Estimates from a network trained on simulations for materials that may not exist

Compound	Functional	Remark	Rigid work of separation [J/m²]
crystalline Cu3Zr gate on HfO2	ML-DFT-r2SCAN	a learned potential made the glass	3.00
Al3Ni on amorphous Al2O3	ML-DFT-r2SCAN	a learned potential made the glass	1.49
crystalline HfNb on amorphous HfSiO4	ML-DFT-r2SCAN	a learned potential made the glass	2.85
crystalline TaZrN2 gate on HfSiO4, interfacial oxygen 4.5 nm⁻²	ML-DFT-r2SCAN	a learned potential made the glass	3.29
largely disordered CaV on amorphous HfO2	ML-DFT-r2SCAN	a learned potential made the glass	3.52
crystalline Ca3Mn gate on ZrO2	ML-DFT-r2SCAN	a learned potential made the glass	3.64
crystalline Ru3Ti gate on Al2O3	ML-DFT-r2SCAN	a learned potential made the glass	2.64
ScTa gate on ZrO2, interfacial oxygen 7 nm⁻²	ML-DFT-r2SCAN	a learned potential made the glass	3.80
HfOs on amorphous Al2O3	ML-DFT-r2SCAN	a learned potential made the glass	3.28
TlNi on amorphous HfO2	ML-DFT-r2SCAN	a learned potential made the glass	0.32
Ti3Cd gate on HfO2	ML-DFT-r2SCAN	a learned potential made the glass	2.94
crystalline IrNi gate on ZrO2, interfacial oxygen 2 nm⁻²	ML-DFT-r2SCAN	a learned potential made the glass	1.95
Tl3Rh gate on ZrO2	ML-DFT-r2SCAN	a learned potential made the glass	0.30
crystalline NbAs on amorphous ZrO2	ML-DFT-r2SCAN	a learned potential made the glass	1.72
NiSc gate on ZrO2	ML-DFT-r2SCAN	a learned potential made the glass	3.89
largely disordered Ba3Al on amorphous Al2O3 with 2 O/nm² between them	ML-DFT-r2SCAN	a learned potential made the glass	2.66